A machine-learned model estimated all of the following values to approximate the stated functional; they are not calculations or measurements. Some random noise has been added.

In the ML-HSE06 description of the first-neighbour pair formed by substitutional Se on the Ge site and the H_Ge substitutional defect in SiGe, ordered as zinc blende (the real alloy is random), the neutral-state binding energy is 2.24 eV.
Evaluating the binding energy of the added interstitial for Ge (Fd-3m) containing a single Mo interstitial attached to a single Ga4V defect (remark: all defects neutral) with ML-HSE06 gives 2.72 eV.
For Fe substituting for Ge next to Bi at a site normally held by Ge in germanium, we find the ML-HSE06 pair binding energy (neutral charge states, negative if unbound) to be about 1.7 eV.
The short answer is that the ML-HSE06 complex binding energy (sum of the two neutral formation energies minus that of the neutral pair) for Ca at a site normally held by Ge in the first coordination shell of a vacant Si site in SiGe, ordered as zinc blende (the real alloy is random) is about 3.3 eV.
The ML-HSE06 prediction for the stepwise interstitial binding energy of the defect in silicon made by adding an extra B atom between lattice sites to a complex of one vacancy and three Ga on adjoining lattice sites (remark: all defects neutral) is 4.4 eV.
Question: For the Pt_i defect trapped by a vacancy with one S on neighbouring lattice sites in Ge, what is the neutral-interstitial binding energy in ML-HSE06? Answer: about 3.5 eV.
In the case of SiGe with the Cu_Ge substitutional defect sitting right next to one Na atom in an interstitial position, the binding energy (neutral pair relative to its separate neutral parts, positive if bound) from ML-HSE06 is 1.0 eV.
[ML-HSE06] The pair dissociation energy (energy needed to split the neutral pair into isolated neutral defects) for the Se_Ge substitutional defect directly beside Nb on the Ge sublattice in germanium is 1.3 eV.
The ML-HSE06 data give the binding energy (drop in energy from two distant neutral defects to one neutral pair) for Au on the Ge sublattice immediately neighbouring one Nb atom in place of a host Si atom in SiGe as about 1.35 eV.
When one Ca atom in place of a host Ge atom immediately neighbouring a single Hf atom replacing Ge in SiGe, ordered as zinc blende (the real alloy is random) is treated with ML-HSE06, the binding energy (cost of moving the two defects far apart, all species neutral) is 1.17 eV.
The table lists the ML-HSE06 neutral-state binding energy for C occupying one Ge site next to a substitutional Au atom in Ge (Fd-3m) as 0.3 eV.
Estimated pair stabilization energy (energy saved by combining two neutral defects into a neutral complex) for Y occupying one Si site and Zr substituting for Ge in adjacent positions in the SiGe, ordered as zinc blende (the real alloy is random) lattice (ML-HSE06): about 2.5 eV.
